ML-HSE06, on the structure from r²SCAN predicts that MnSc₂S₄ (C2/m) has an electronic permittivity in HSE06 of 6.6.
ML-DFT (r2SCAN) gives Li₂HgGeTe₄ (I-42m) an electronic permittivity by r2SCAN of 9.
ML-hybrid DFT (HSE06) predicts that BaLaAgTe2Se (Cmcm) has an electronic permittivity of 7.1.
ML-r²SCANh gives CsKPa2O6 (P-1) an electronic permittivity of 3.4.